Provenance: each value below was estimated by a machine-learned model emulating the named method, and none was calculated or measured. Some random noise has been added.

Q: What is the estimated r2SCAN segregation energy (negative when the best interface site is more stable than a site inside the semiconductor) for an extra gold atom between lattice sites where IrGe (MnP type) meets Si(111) (remark: an idealized interface)? A: about -2.1 eV.
Estimated r2SCAN predicts the minimum segregation energy (interface minus semiconductor interior, at the most favourable site) for the S_Ge substitutional defect at the plane of contact between NiSi$_2$ and Ge(111) (remark: an idealized interface) to be -2.0 eV.
Applied to a substitutional O impurity at the Ge site paired with an interstitial Mn atom in zinc-blende Si0.5Ge0.5 (F-43m, ordered alloy), estimated HSE06 gives the binding energy (positive if they attract) (between neutral defects) as about 2.0 eV.
Question: For interstitial nickel placed at the Au$_2$Ga-on-Si(001) interface (remark: an idealized interface), what is the best-site segregation energy in estimated r2SCAN? Answer: about -1.0 eV.
The relaxed work of separation (cost per unit area of detaching the film, with the impurity on the more favourable face) that estimated r²SCAN+rVV10 assigns to Nb-terminated NbB$_2$(0001) (aluminium diboride structure) covered first with nitrogen at a dose of 3.0e14 cm^-2 and then with Au(111) (remark: this method has passed no lab check, and failed one on pairs that react) is 2.84 J m-2.
According to estimated r2SCAN, the interface segregation energy (referenced to the dopant inside the semiconductor, negative if the best interface site attracts it) for the hafnium interstitial placed at the ScRu-on-Si(111) interface (remark: an idealized interface) equals -2.83 eV.
